Estimates, from a fitted model

Room-temperature ML-estimated Debye temperature of Al13Co: 486 K